Approximate values from a learned model for known or invented materials (not first-principles results).

- non-crystalline Mg17.5Al10.9Si8.8Sc4.6O58.2: ML-r2SCAN meta-GGA (remark: a learned potential made the glass) predicted band gap Eg including band-tail states 4.12 eV
- non-crystalline GaAsTe (atomic ratio Ga:As:Te = 18:12:70): ML-HSE06 hybrid DFT (remark: a learned potential made the glass) predicted Eg (without band tails) 1.31 eV
- amorphous Si75Mg13Al12 oxide: ML-r2SCAN meta-GGA (remark: a learned potential made the glass) predicted band gap Eg including band-tail states 4.67 eV
- non-crystalline GeSbTe (atomic ratio Ge:Sb:Te = 19:21:60): ML-r2SCAN+D3 (remark: a learned potential made the glass) predicted Eg (without band tails) 0.94 eV
- non-crystalline Al22.5Si12.9Ta1.5O63.2: ML-r2SCAN meta-GGA (remark: a learned potential made the glass) predicted band gap Eg including band-tail states 4.31 eV
- amorphous Sb22Ge4Se74: ML-HSE06 hybrid DFT (remark: a learned potential made the glass) predicted Eg (without band tails) 1.56 eV
- non-crystalline AsSeS (atomic ratio As:Se:S = 44:10:46): ML-r2SCAN+D3 (remark: a learned potential made the glass) predicted Eg (without band tails) 1.94 eV
- non-crystalline GeAsTe (atomic ratio Ge:As:Te = 18:20:62): ML-r2SCAN+D3 (remark: a learned potential made the glass) predicted Eg (without band tails) 0.99 eV
- non-crystalline Si27.2Mg6.5La2.2O64.2: ML-r2SCAN meta-GGA (remark: a learned potential made the glass) predicted band gap Eg including band-tail states 4.38 eV
- amorphous Y48Si43Ti9 oxynitride with 37% N: ML-r2SCAN meta-GGA (remark: a learned potential made the glass) predicted band gap Eg including band-tail states 2.59 eV
- non-crystalline Ta14.1Si11.2Al6.7O67.9: ML-r2SCAN meta-GGA (remark: a learned potential made the glass) predicted band gap Eg including band-tail states 3.75 eV
- non-crystalline AsTe (atomic ratio As:Te = 14:86): ML-r2SCAN+D3 (remark: a learned potential made the glass) predicted Eg (without band tails) 0.86 eV
- amorphous Al46Ge41Ta13 oxynitride with 30% N: ML-r2SCAN meta-GGA (remark: a learned potential made the glass) predicted band gap Eg including band-tail states 2.89 eV
- amorphous Si9Ge4Se79S8: ML-HSE06 hybrid DFT (remark: a learned potential made the glass) predicted Eg (without band tails) 2.40 eV
- non-crystalline La26.1Al5.9Si4.8Sr2.8O60.4: ML-r2SCAN meta-GGA (remark: a learned potential made the glass) predicted band gap Eg including band-tail states 4.04 eV
- amorphous Sb92La8 oxide: ML-r2SCAN meta-GGA (remark: a learned potential made the glass) predicted band gap Eg including band-tail states 2.42 eV
- amorphous Ta50Sr31Si19 oxide: ML-HSE06 hybrid DFT (remark: a learned potential made the glass) predicted band gap Eg including band-tail states 4.97 eV
- non-crystalline Mg24.7Al12.4Si4Y3.1O55.8: ML-r2SCAN meta-GGA (remark: a learned potential made the glass) predicted band gap Eg including band-tail states 3.82 eV
- amorphous Sb54Se46: ML-r2SCAN+D3 (remark: a learned potential made the glass) predicted Eg (without band tails) 1.15 eV
- non-crystalline Si21.8Al17.8O40.5N19.9: ML-HSE06 hybrid DFT (remark: a learned potential made the glass) predicted band gap Eg including band-tail states 4.49 eV
- non-crystalline GaTeSe (atomic ratio Ga:Te:Se = 25:39:36): ML-HSE06 hybrid DFT (remark: a learned potential made the glass) predicted Eg (without band tails) 1.54 eV
- non-crystalline Si27.6Al6.9O65.5: ML-HSE06 hybrid DFT (remark: a learned potential made the glass) predicted band gap Eg including band-tail states 6.10 eV
- non-crystalline GaGeSe (atomic ratio Ga:Ge:Se = 7:17:76): ML-r2SCAN+D3 (remark: a learned potential made the glass) predicted Eg (without band tails) 1.63 eV
- amorphous As38Ga22S40: ML-HSE06 hybrid DFT (remark: a learned potential made the glass) predicted Eg (without band tails) 2.13 eV
- non-crystalline Si27.9Al6.5O65.6: ML-HSE06 hybrid DFT (remark: a learned potential made the glass) predicted band gap Eg including band-tail states 6.12 eV
- amorphous Ge42Ga34Se24: ML-HSE06 hybrid DFT (remark: a learned potential made the glass) predicted Eg (without band tails) 1.84 eV
- amorphous La52Y48 oxide: ML-HSE06 hybrid DFT (remark: a learned potential made the glass) predicted band gap Eg including band-tail states 4.68 eV
- non-crystalline GaGeAsSe (atomic ratio Ga:Ge:As:Se = 15:15:49:21): ML-HSE06 hybrid DFT (remark: a learned potential made the glass) predicted Eg (without band tails) 1.80 eV
- non-crystalline Si11.5Y10.8Al9Ta4.7O64.2: ML-r2SCAN meta-GGA (remark: a learned potential made the glass) predicted band gap Eg including band-tail states 4.22 eV
- non-crystalline Si18.5Al10.9Y6.9O63.7: ML-r2SCAN meta-GGA (remark: a learned potential made the glass) predicted band gap Eg including band-tail states 4.62 eV
- non-crystalline Si17.3La15.8Ti2.9O64: ML-HSE06 hybrid DFT (remark: a learned potential made the glass) predicted band gap Eg including band-tail states 5.08 eV
- amorphous La38Y35Si27 oxynitride with 34% N: ML-r2SCAN meta-GGA (remark: a learned potential made the glass) predicted band gap Eg including band-tail states 2.88 eV